# Output of a DFT surrogate for known or invented materials (not simulated directly)

KGaAl2SnP4 in P63mc
functional: ML-r2SCAN+rVV10
incompressibility: 60 GPa

rhombohedral K3(B12H12)I in R-3m
functional: ML-r²SCAN
hole effective mass: 2.68 m₀

monoclinic Hf3SiGeO10 in Pm
functional: ML-r²SCAN
direction-averaged coefficient of linear thermal expansion (CLTE) at room temperature: 4.3 ×10⁻⁶ K⁻¹

amorphous Si55Sr38Al7 oxide
functional: ML-r²SCAN
remark: a learned potential made the glass
formation energy: -3.12 eV atom⁻¹

CaThP2 in R-3m, (10-14) surface
functional: ML-r²SCAN
ionization energy: 4.17 eV

orthorhombic Pr2Al4O9 in Pbam
functional: ML-HSE06
remark: 4f levels left out
estimated Eg: 5.36 eV

tetragonal BaO (barium oxide) in P41, neutral missing barium atom (v_Ba), in the barium-rich limit
functional: ML-r²SCAN
E_f: 6.68 eV

orthorhombic La6SnC2 in Cmce, (131) surface plane
functional: ML-PBEsol
surface energy per unit area: 0.80 J m⁻²